# A fitted model's guesses for possibly hypothetical materials (not calculations)

[ML-DFT-r2SCAN] amorphous CoFeZrNb (atomic ratio Co:Fe:Zr:Nb = 54:20:16:10) (remark: a learned potential made the glass; the modulus is about 15% above a fully relaxed glass's): Young's modulus = 133 GPa
[ML-r²SCAN+rVV10] amorphous Ge61W23Si16 oxide (remark: a learned potential made the glass): Young's modulus = 41.4 GPa
[ML-r²SCAN+rVV10] amorphous W–Ti–Sn–O (13.3 at.% W, 8.7 at.% Ti, 6.9 at.% Sn and 71.1 at.% O) (remark: a learned potential made the glass): Young's modulus = 62 GPa
[ML-r²SCAN+rVV10] amorphous Se93Al7 oxide (remark: a learned potential made the glass): Young's modulus = 37.3 GPa
[ML-r²SCAN+rVV10] amorphous Si–Al–Sr–O (18.4 at.% Si, 13.5 at.% Al, 5.6 at.% Sr and 62.5 at.% O) (remark: a learned potential made the glass): Young's modulus = 76 GPa
[ML-r²SCAN+rVV10] amorphous AgGeP (atomic ratio Ag:Ge:P = 85:7:8) (remark: a learned potential made the glass): Young's modulus = 54 GPa
[ML-r²SCAN+rVV10] amorphous ScCH (atomic ratio Sc:C:H = 48:29:23, ρ = 2.353 g/cm³) (remark: a learned potential made the glass): Young's modulus = 123 GPa
[ML-r²SCAN+rVV10] amorphous SnBSe (atomic ratio Sn:B:Se = 81:8:11) (remark: a learned potential made the glass): Young's modulus = 45.9 GPa
[ML-DFT-r2SCAN] amorphous Fe80Zr14Si6 (remark: a learned potential made the glass; the modulus is about 15% above a fully relaxed glass's): Young's modulus = 130 GPa
[ML-r²SCAN+rVV10] amorphous Hf–La–Zr–O (19.9 at.% Hf, 12.8 at.% La, 2.8 at.% Zr and 64.5 at.% O) (remark: a learned potential made the glass): Young's modulus = 114 GPa
[ML-DFT-r2SCAN] amorphous Co64Zr27Al9 (remark: a learned potential made the glass; the modulus is about 15% above a fully relaxed glass's): Young's modulus = 122 GPa
[ML-r²SCAN+rVV10] amorphous Ge–In–Hf–Ga–O (21.6 at.% Ge, 7 at.% In, 3.8 at.% Hf, 2.4 at.% Ga and 65.1 at.% O) (remark: a learned potential made the glass): Young's modulus = 82 GPa